Compound & Symmetry & Functional & Remark & Result \\
\hline
AgCu2NiCl8 & P2/m & ML-r2SCAN+rVV10 & - & formation enthalpy -0.75 eV/atom \\
non-crystalline Si0.95Ba0.05O0.975N0.65 & - & ML-r2SCAN+rVV10 & a learned potential made the glass & elastic modulus 124 GPa \\
LaFe2NiO8 & P21/c & ML-r²SCAN & - & shear modulus of elasticity 54 GPa \\
C24H22Cl6N4O2Pt & P-1 & ML-r2SCAN+rVV10 & - & hole effective mass 10.6 m₀ \\
Ni3Pt2Ag5 & P4/mmm & ML-r²SCAN & - & shear modulus of elasticity 49 GPa \\
amorphous Ba41Sc31Al17Ca11 oxynitride with 48% N & - & ML-r2SCAN+rVV10 & a learned potential made the glass & density 4.46 g/cm3 \\
SnN2O6 (110) & P21/m & ML-r2SCAN+rVV10 & - & γ_surf 0.21 J/m^2 \\
Cu(110)/monolayer GeS & - & ML-r2SCAN+rVV10 with HSE06 band edges & this method failed a lab check & n-type SBH 0.91 eV \\